Properties predicted by machine learning for possibly hypothetical materials

Crystal  Method  Valence-band offset (LiI minus MgSiN2) [eV]
Fm-3m LiI(100) on Pna21 MgSiN2(010)  ML-r2SCAN+rVV10 with HSE06 band edges  0.39